These calculated values have been blurred a little, so none is exact.

According to approximate r2SCAN with HSE06 band edges, the n-type barrier height for Sc2Pt on InAs(001) (remark: this method failed its lab check) equals about -0.8 eV.
For reference, the approximate HSE06 migration barrier E_m in the [0 1 0] direction for Co migration by the interstitial mechanism in Al2O3 (C2/m, θ-phase, charge 0, unpaired electrons: 1) is 0.29 eV.
The barrier height for electrons going from ThO2 to Ba2ZnN2 obtained with approximate r2SCAN+rVV10 with HSE06 band edges for I4/mmm Ba2ZnN2(101) on Fm-3m ThO2(111) is about -0.55 eV.
The table lists the approximate HSE06 ε(3−/5−) − E_v for a W dopant on a Hf site adjacent to a Mg dopant on a Hf site in HfZrO4 (Pc, ordered alloy) (remark: some electrons of Mg_Hf–W_Hf(-5) may be the host's own; Mg_Hf–W_Hf(-5) may not be converged) as 5.58 eV.
